Calculated results with some random noise added

At the approximate HSE06 level, a complex of W substituting for Hf and Sn substituting for Hf in monoclinic hafnium dioxide [P21/c] shows a (-2/-3) defect level below the bottom of the conduction band of 0.05 eV.